NbAu$_2$ (10-10) [P6/mmm] on a CaMg$_2$N$_2$ (0001) [P-3m1] substrate by ML-r²SCAN+rVV10 (remark: this method failed a lab check) -> work of separation per unit area 2.26 J/m2
NiWO2(OH) [P21] by ML-r²SCAN+U -> effective mass of electrons 5.0 m_0
Ti3Ru3As2Sn [P-6] by ML-r²SCAN+rVV10 -> predicted energy band gap 0.00 eV
a-In$_2$O$_3$-SnO$_2$-WO$_3$ (28.8 mol% SnO$_2$ and 19.7 mol% WO$_3$, balance In$_2$O$_3$) by ML-r²SCAN with HSE06's shift (remark: a learned potential made the glass; this method failed a lab check) -> predicted Tauc-plot optical bandgap 2.92 eV
AsBiSe3 [P21/m], Se on Bi's site by ML-r²SCAN+rVV10 with HSE06 band edges (remark: further charges may be stable) -> acceptor ionization energy (0/1−) 0.52 eV
Zr2TaAg [Pmmm] by ML-DFT (r2SCAN) -> plasma frequency ω$_p$ 4.49 eV
CaCu$_2$GeSi [No. 107] by ML-DFT (r2SCAN) -> predicted energy band gap 0.00 eV
a-Ge$_{41}$S$_{34}$Se$_4$Te$_{21}$ by ML-r²SCAN+rVV10 (remark: a learned potential made the glass) -> per-atom formation energy -0.12 eV atom⁻¹